Output of a DFT surrogate (not calculations).

formula; symmetry; case; theory; remark; result
Y₃AlV₂O₈; R3̄m; -; ML-r2SCAN meta-GGA; -; estimated band gap Eg 1.10 eV
RbGdMnS3; Cmcm; -; ML-r²SCAN+rVV10; -; average electron effective mass 4.2 m0
V (110)/Sc-terminated ScB₂ (112̄1); -; -; ML-r²SCAN+rVV10; this method failed a lab check; work of interfacial separation per unit area 3.26 J/m2
Mn₃TaO₆; P1; -; ML-r²SCAN+U; -; valence-band hole effective mass 5.0 m0
TaAl₃–AlN (0001̄) interface; -; -; ML-r²SCAN with HSE06 band edges; this method failed a lab check; Schottky barrier height for electrons 1.66 eV
amorphous Nb74Si14Hf12 oxide; -; -; ML-r²SCAN with HSE06's shift; "a learned potential made the glass; this method failed a lab check"; estimated E_Tauc 4.27 eV
Ga₁₃Se₇₅S₁₂ glass; -; -; ML-r²SCAN with HSE06's shift; "a learned potential made the glass; this method failed a lab check"; estimated E_Tauc 1.36 eV
Nb₁₈Cr₁₂N₅; Cmcm; (131) face; ML-r2SCAN meta-GGA; -; work function Φ 3.91 eV
Sb₁₀Te₉₀ glass; -; -; ML-HSE06 hybrid DFT; a learned potential made the glass; estimated bandgap without tail states 1.06 eV
Pb₁₂HgMn₁₁Pt₃₆; P1; -; ML-HSE06 hybrid DFT; -; heat of formation -0.39 eV per atom
CaSn₂N₂; R3̄m; antisite N on the Sn sublattice; ML-HSE06 hybrid DFT; further charges may be stable; transition level ε(0/-) measured from the VBM 0.75 eV
NaTe₃; Cmcm; -; ML-HSE06 hybrid DFT; -; estimated band gap Eg 0.00 eV
Rb₂HfTe₃; P1̄; -; ML-r²SCAN+rVV10; -; valence-band hole effective mass 1.02 m0
Al6RuGa2; P-62m; -; ML-r2SCAN meta-GGA; -; estimated band gap Eg 0.00 eV
Co₅₅B₃₇Zr₈ glass; -; -; ML-r2SCAN meta-GGA; a learned potential made the glass; density 7.62 g cm⁻³
LiMg₂In₂PTe₄; P2₁; -; ML-r2SCAN meta-GGA; -; ion-clamped dielectric constant (r²SCAN) 6.39
NiTiS₂; P3̄m1; -; ML-r²SCAN, quasi-harmonic to first order; -; mean linear thermal expansion coefficient at 300 K from r2SCAN 15.0 ppm/K
Mn₇PoGeMo₃O₂₀; P1; -; ML-HSE06 hybrid DFT; -; estimated band gap Eg 2.19 eV
Ca₂Zr₈Al₂Si₃S₆; R3m; -; ML-r²SCAN, from the Fermi surface; -; directionally averaged Drude plasma energy 2.34 eV
Mo₃Ge–ZnO (0001̄) interface; -; -; ML-r2SCAN meta-GGA; -; specific interface energy γi 0.71 J/m2
amorphous Si81Co19 oxide; -; -; ML-r²SCAN with HSE06's shift; "a learned potential made the glass; this method failed a lab check"; estimated E_Tauc 4.97 eV
ErAl₃Ga₄Sn₁₂; P4/nmm; -; ML-r2SCAN meta-GGA; -; K0 54 GPa
Sn; R-3m; dilute Ni solute; ML-r²SCAN+rVV10; -; enthalpy of dissolution of the solute from its elemental form 1.11 eV
Pd₃As₂S₆; P3̄m1; migration of the S vacancy, ion charge: 2, path: the easiest; ML-r²SCAN+rVV10 on a learned potential's paths; -; migration energy 1.02 eV
Zr₄NiAg₅; C2/m; -; ML-r2SCAN meta-GGA; -; heat of formation -0.08 eV per atom
GaPbAsO₆; P3̄1c; -; ML-r2SCAN meta-GGA; -; valence-band hole effective mass 4.1 m0
Cu₂InGaTe₂Se₂; C2; -; ML-r²SCAN and r²SCAN+rVV10; -; high-frequency dielectric constant 11.4
Zr₂₃IrN₁₂; Pmm2; -; ML-r2SCAN meta-GGA; -; shear modulus 94 GPa
SbOF; Pnma; N-on-O substitution; ML-HSE06 hybrid DFT; further charges may be stable; transition level ε(+/0) measured from the VBM 0.63 eV
CrSeI; P3m1; -; ML-HSE06 with spin-orbit coupling; -; estimated band gap Eg 1.18 eV
CdAu2GeSeS3; P1; -; ML-r²SCAN+rVV10; -; heat of formation -0.32 eV per atom
HfGe–3C-SiC (110) interface; -; -; ML-r2SCAN meta-GGA; -; specific interface energy γi 2.12 J/m2